Values estimated by a neural network for real and hypothetical materials (not calculations).

We ran ML-r2SCAN meta-GGA on Pd2Ge/O-terminated diamond (100) and found that its γ_int is -0.6 J m-2.
When VN/O-terminated diamond (111) is calculated with ML-r2SCAN meta-GGA, the γ_int is -5.0 J m-2.
When ScSi/O-terminated diamond (111) is calculated with ML-r2SCAN meta-GGA, the γ_int is -6.2 J m-2.
We ran ML-r2SCAN meta-GGA on Mo2B on Si(001), with segregated Ir and found that its γ_int is 0.9 J m-2.
We ran ML-r2SCAN meta-GGA on AgZn/GaSb (110) and found that its γ_int is 0.6 J m-2.
When TiSi2/InGaAs2 (110) is calculated with ML-r2SCAN meta-GGA, the γ_int is 1.1 J m-2.
We ran ML-r2SCAN meta-GGA on NiAs/BP (110) and found that its γ_int is 1.6 J m-2.
When ZrMo2/Ge (111) is calculated with ML-r2SCAN meta-GGA, the γ_int is 0.0 J m-2.
We ran ML-r2SCAN meta-GGA on RhSb/GaN (000-1) and found that its γ_int is 1.7 J m-2.
When BaGe6 on AlN(10-10) is calculated with ML-r2SCAN meta-GGA, the γ_int is 1.4 J m-2.
When OsO2/O-terminated diamond (110) is calculated with ML-r2SCAN meta-GGA, the γ_int is -0.5 J m-2.
We ran ML-r2SCAN meta-GGA on ScCu/InGaAs2 (001) and found that its γ_int is -1.0 J m-2.
When Pt2Si/CdTe (001) is calculated with ML-r2SCAN meta-GGA, the γ_int is 1.0 J m-2.
We ran ML-r2SCAN meta-GGA on TiNi2Ga/Si (100), with interfacial Se and found that its γ_int is 0.5 J m-2.
When HfC on Si(110) is calculated with ML-r2SCAN meta-GGA, the γ_int is 1.1 J m-2.
We ran ML-r2SCAN meta-GGA on Zr3Ir/ZnO (10-10) and found that its γ_int is -4.0 J m-2.